Surrogate-model predictions

According to ML-predicted HSE06, Te on the O site paired with Y substituting for Hf in Hf0.5Zr0.5O2 in hafnia's polar orthorhombic form, with Hf and Zr in alternate (001) planes has a binding energy (Fermi level at the conduction band's bottom) of 0.12 eV.

At the ML-estimated HSE06 level, I replacing an O atom next to a Nb atom occupying a Si site in α-quartz SiO2 (space group P3221) shows a neutral binding energy of 2.43 eV.

At the ML-predicted HSE06 level, Ge replacing a C atom paired with a Li_i interstitial in diamond shows a binding energy of the neutral pair of 0.67 eV.

At the surrogate HSE06 level, Mg substituting for Si paired with one Ga atom in place of a host Si atom at nearest-neighbour distance in β-Si3N4 shows an energy gain upon Ga_Si(0) + Mg_Si(0) → Ga_Si–Mg_Si(0) of 0.53 eV.

At the surrogate HSE06 level, a nearest-neighbor pair of interstitial Zr and an Y atom occupying a Zr site in monoclinic ZrO2 (space group P21/c) shows an association energy for Y_Zr(-1) + Zr_i(+3) → Y_Zr–Zr_i(+2) of 0.9 eV.

According to ML-HSE06, a nearest-neighbor pair of substitutional W on the Hf sublattice and Fe in place of one Hf atom in ferroelectric orthorhombic HfO2 has a complex binding energy for total charge +2 of 0.13 eV.

According to surrogate HSE06, one Re atom in place of a host Mo atom paired with substitutional Li on the Mo site at nearest-neighbour distance in molybdenite (MoS2) (space group P63/mmc) has a binding energy (positive if they attract) (Li_Mo(-3) + Re_Mo(+1) → Li_Mo–Re_Mo(-2)) of 1.38 eV.

At the ML-HSE06 level, the Sn_Ga-H_i complex in zinc-blende GaSb (space group F-43m) shows a charge-conserving binding energy for Sn_Ga(+1) + H_i(+1) → Sn_Ga–H_i(+2) of -0.23 eV.

According to ML-HSE06, the 1NN complex of a single Ti atom replacing Ga with Hf at a site normally held by In in InGaZnO4 (space group P2/m) (an ordered alloy) has a E_B (neutral) of -0.12 eV.

At the ML-estimated HSE06 level, Ag substituting for Ti paired with a S atom occupying an O site in anatase TiO2 (space group I41/amd) shows a binding energy of the complex formed via Ag_Ti(-3) + S_O(+6) → Ag_Ti–S_O(+3) of 2.98 eV.

According to ML-predicted HSE06, a nearest-neighbor pair of a Na interstitial and a B atom at an interstitial site in c-BN has a binding energy (positive if they attract) (B_i(-1) + Na_i(+1) → B_i–Na_i(0)) of 2.34 eV.

According to estimated HSE06, In on W's site next to Ti on W's site in bulk 2H-WS2 has a defect-pair binding energy for In_W(-1) + Ti_W(0) → In_W–Ti_W(-1) of 0.1 eV.